Surrogate-model predictions

film of Nb(110) on Li₃PO₄(010) (lithiophosphate type) by surrogate r2SCAN+rVV10 (remark: this method failed a lab check: a work of adhesion's change between two substrates) → work of separation 0.7 J/m2
Sc(0001) on NaTaO3(120) (orthorhombic perovskite structure) by surrogate r2SCAN+rVV10 (remark: this method failed a lab check: a work of adhesion's change between two substrates) → work of separation 2.4 J/m2
W₂C(010) on a ScNi₂(110) substrate by surrogate r2SCAN+rVV10 → work of separation 4.8 J/m2
Bi₂O₂Se(101) on a SrCuAs(0001) substrate by surrogate r2SCAN+rVV10 → work of separation 1.4 J/m2
Ir₂Si(001) on a Ta₂C(101̄0) substrate by surrogate r2SCAN+rVV10 → work of separation 5.5 J/m2
Cu₃Al(021) on an YCo₅(0001) substrate by surrogate r2SCAN+rVV10 → work of separation 3.8 J/m2
Pt(100) on a cubic ZrO₂(110) substrate by surrogate r2SCAN+rVV10 (remark: this method failed a lab check: work of separation) → work of separation 1.5 J/m2
SrNb₄O₆(001) on a hexagonal Co(0001) substrate by surrogate r2SCAN+rVV10 → work of separation 1.6 J/m2
CoAl(110) on an IrO₂(101) substrate by surrogate r2SCAN+rVV10 → work of separation 3.4 J/m2
HfTe₅(010) on a CsPbF₃(110) substrate by surrogate r2SCAN+rVV10 (remark: this method failed a lab check: work of separation) → work of separation 0.2 J/m2
Cu₃Al(001) on a Pt(110) substrate by surrogate r2SCAN+rVV10 → work of separation 4.2 J/m2
Cr₅B₃(001) on a V₃Sb(100) substrate by surrogate r2SCAN+rVV10 → work of separation 5.2 J/m2